ML estimates:

* orthorhombic Zn2SnO4(001) [spinel (100)] on a cubic BaZrO3(100) substrate: ML-r2SCAN+rVV10 (remark: this method failed a lab check) ideal work of separation (W_sep) 2.09 J/m2
* orthorhombic Sr2Ta2O7(010) on a rocksaline MgMoN2(0001) substrate: ML-r2SCAN+rVV10 (remark: this method failed a lab check) ideal work of separation (W_sep) 1.72 J/m2
* Pm-3m NdZn(110) on R-3m LiPrO2(10-14): ML-r2SCAN+rVV10 (remark: this method failed a lab check) ideal work of separation (W_sep) 1.18 J/m2
* P63/mmc Tl(0001) on Cmce KO(010): ML-r2SCAN+rVV10 (remark: this method failed a lab check) ideal work of separation (W_sep) 0.38 J/m2